Neural-network predictions.

ML-r2SCAN+rVV10 with HSE06 band edges gives Cu2O (111) covered by Cu3AsS4 (010) a ΔE_v (film relative to the substrate) of 0.32 eV.
ML-r2SCAN+rVV10 with HSE06 band edges predicts that Pnnm PtO2(100) on P-4m2 AlGaAs2(100) [zincblende (110)] has a ΔE_v (film relative to the substrate) of -0.65 eV.
ML-r2SCAN+rVV10 with HSE06 band edges gives Ge (110) covered by Rb2PtS2 (011) a ΔE_v (film relative to the substrate) of -0.93 eV.
ML-r2SCAN+rVV10 with HSE06 band edges predicts that hexagonal BN (0001) covered by RbTbS2 (10-14) (remark: 4f levels left out) has a ΔE_v (film relative to the substrate) of 1.66 eV.
ML-r2SCAN+rVV10 with HSE06 band edges predicts that ZnCN2 (100) covered by K3As (10-10) has a ΔE_v (film relative to the substrate) of 2.71 eV.
ML-r2SCAN+rVV10 with HSE06 band edges gives ZnO (10-10) covered by WSe2 (0001) a ΔE_v (film relative to the substrate) of 1.43 eV.
ML-r2SCAN+rVV10 with HSE06 band edges predicts that Si (111) covered by Ca2Al2O5 (010) has a ΔE_v (film relative to the substrate) of -3.25 eV.
ML-r2SCAN+rVV10 with HSE06 band edges predicts that cubic PbTiO3 (100) covered by BaZrO3 (100) has a ΔE_v (film relative to the substrate) of -0.91 eV.
ML-r2SCAN+rVV10 with HSE06 band edges gives SnO2 (100) covered by SiC (100) (F-43m) a ΔE_v (film relative to the substrate) of 1.99 eV.
ML-r2SCAN+rVV10 with HSE06 band edges predicts that R-3m RbLaS2(10-11) on P21 Te2O5(001), fit 3 has a ΔE_v (film relative to the substrate) of 1.84 eV.
ML-r2SCAN+rVV10 with HSE06 band edges gives LiZnP (110) covered by La4O4Se3 (100) a ΔE_v (film relative to the substrate) of -1.12 eV.
ML-r2SCAN+rVV10 with HSE06 band edges predicts that ZrOS (110) covered by TlInS2 (0001), lattice match 2 has a ΔE_v (film relative to the substrate) of 2.31 eV.
ML-r2SCAN+rVV10 with HSE06 band edges predicts that MgNb2O6 (100) covered by trigonal La2O3 (0001) has a ΔE_v (film relative to the substrate) of 1.06 eV.
ML-r2SCAN+rVV10 with HSE06 band edges predicts that MgTe2O5 (010) covered by Ba2OTe (001) has a ΔE_v (film relative to the substrate) of 1.22 eV.
ML-r2SCAN+rVV10 with HSE06 band edges predicts that SrS (100) covered by MgWO4 (11-1), lattice match 2 has a ΔE_v (film relative to the substrate) of -2.70 eV.
ML-r2SCAN+rVV10 with HSE06 band edges predicts that cubic CdS (111)A covered by BaZrO3 (100) has a ΔE_v (film relative to the substrate) of -1.05 eV.
ML-r2SCAN+rVV10 with HSE06 band edges predicts that I41/amd BaCu2O2(100) on P21/c TaON(100) has a ΔE_v (film relative to the substrate) of 1.83 eV.
ML-r2SCAN+rVV10 with HSE06 band edges gives F-43m CdSe(110) on I-42d ZnGeP2(100) a ΔE_v (film relative to the substrate) of -0.58 eV.
ML-r2SCAN+rVV10 with HSE06 band edges gives ScAlO3 (001) covered by ZnGa2O4 (110) a ΔE_v (film relative to the substrate) of -0.10 eV.
ML-r2SCAN+rVV10 with HSE06 band edges predicts that tetragonal ZrO2 (100) covered by AgAlS2 (103) has a ΔE_v (film relative to the substrate) of 2.44 eV.
ML-r2SCAN+rVV10 with HSE06 band edges gives F-43m ZnTe(100) on P2/c InNbO4(010) a ΔE_v (film relative to the substrate) of 3.15 eV.
ML-r2SCAN+rVV10 with HSE06 band edges gives Fm-3m KCl(100) on Pm-3m LaAlO3(110) a ΔE_v (film relative to the substrate) of -0.87 eV.
ML-r2SCAN+rVV10 with HSE06 band edges gives Ba2TiO4 (010) covered by BaSiF6 (11-20) a ΔE_v (film relative to the substrate) of -3.93 eV.
ML-r2SCAN+rVV10 with HSE06 band edges predicts that As2Te3 (001) covered by PbSe (110) has a ΔE_v (film relative to the substrate) of 0.13 eV.
ML-r2SCAN+rVV10 with HSE06 band edges predicts that Fm-3m SrCl2(111) on I41/amd TiO2(101) has a ΔE_v (film relative to the substrate) of 0.33 eV.
ML-r2SCAN+rVV10 with HSE06 band edges gives NiPS3 (001) covered by CaF2 (111) a ΔE_v (film relative to the substrate) of -2.85 eV.
ML-r2SCAN+rVV10 with HSE06 band edges predicts that PbSe (100) covered by KLuS2 (0001) has a ΔE_v (film relative to the substrate) of 0.81 eV.
ML-r2SCAN+rVV10 with HSE06 band edges gives CuInSe2 (101) covered by NiF2 (100) a ΔE_v (film relative to the substrate) of -3.06 eV.
ML-r2SCAN+rVV10 with HSE06 band edges gives Ge2Sb2Te5 (0001) covered by 4H SiC (0001)A a ΔE_v (film relative to the substrate) of -1.51 eV.
ML-r2SCAN+rVV10 with HSE06 band edges gives monoclinic Ga2O3 (100) covered by tetragonal BaTiO3 (100), lattice match 2 a ΔE_v (film relative to the substrate) of 0.53 eV.
ML-r2SCAN+rVV10 with HSE06 band edges gives Cmcm BaPdS2(010) on R-3m CuInO2(01-12) a ΔE_v (film relative to the substrate) of 0.27 eV.
ML-r2SCAN+rVV10 with HSE06 band edges gives BaO (100) covered by Cu2O (110) a ΔE_v (film relative to the substrate) of 0.97 eV.